These calculated values have been blurred a little, so none is exact.

Going by approximate HSE06, the metastable transition level above valence band (-1/-2) for silicon at the lanthanum position neighboring zirconium at the lanthanum position in A-La₂O₃ (remark: the host may rearrange around Si_La–Zr_La(-2)) should be 4.30 eV.
For a missing oxygen atom neighboring a missing oxygen atom in wurtzite OZn (P6₃mc, hexagonal) (remark: v_O–v_O(+4) may not be converged), the metastable transition level above valence band (+4/+3) at the approximate r2SCAN level of theory is about -0.57 eV.
The approximate r2SCAN functional places the metastable transition level above valence band (-2/-3) for a missing tin atom in tetragonal rutile O₂Sn (remark: v_Sn can rearrange into a lower defect) at about 1.13 eV.
The approximate HSE06 data give the metastable transition level above valence band (-2/-3) for Sc on Hf's site next to Ta on Hf's site in HfZrO4 (Pc, an ordered alloy) as about 5.8 eV.
Q: What is the approximate r2SCAN metastable transition level above valence band (+1/0) for N on O's site next to a vacancy of La in rhombohedral LaAlO3 (R-3c) (remark: the host may rearrange around N_O–v_La(0))? A: about 1.39 eV.
